Estimates from a network trained on simulations for real and hypothetical materials:

Within ML-r2SCAN+rVV10, the (100) BaMnSe₄Si surface [P2₁/m] (from the bulk band edges) is found to have a valence band maximum below the vacuum level of 5.2 eV.
Within ML-r²SCAN, B₂GaPd₂ [I4/mmm] is found to have a ΔHf of 0.0 eV/atom.
the (201) CsO₃SbSr surface [P2₁3] (from the bulk band edges) was studied in ML-HSE06, where its valence band maximum below the vacuum level equals 4.9 eV.
Within ML-r²SCAN, the (111) Cd₈Ge₃ surface [C2/m] is found to have a WF of 4.1 eV.